Estimates for ideal, clean interfaces

When Pm-3m CoGa(110) on I222 Ag2BaSnS4(001) is calculated with ML-predicted r2SCAN+rVV10 (remark: this method failed a lab check: work of separation), the ideal work of separation is 0.8 J/m^2.
When Fm-3m ScB12(111) on Fm-3m Ni(110) is calculated with ML-predicted r2SCAN+rVV10, the ideal work of separation is 5.1 J/m^2.
We ran ML-predicted r2SCAN+rVV10 on Cmce Ga(111) on I4/mmm In(001) and found that its ideal work of separation is 1.1 J/m^2.
When ErMg (111) on Mo5Si3 (101) is calculated with ML-predicted r2SCAN+rVV10, the ideal work of separation is 3.4 J/m^2.
We ran ML-predicted r2SCAN+rVV10 on ZrRh3 (100) on LaPt2 (111) and found that its ideal work of separation is 3.9 J/m^2.
When PdGe (111) on TaB (010) is calculated with ML-predicted r2SCAN+rVV10, the ideal work of separation is 3.8 J/m^2.
When Cmcm CaAg(001) on Fd-3m MgAl2O4(110) is calculated with ML-predicted r2SCAN+rVV10 (remark: this method failed a lab check: work of separation), the ideal work of separation is 1.3 J/m^2.
When Lu2Si2O7 (110) on LiC (101) is calculated with ML-predicted r2SCAN+rVV10, the ideal work of separation is 0.8 J/m^2.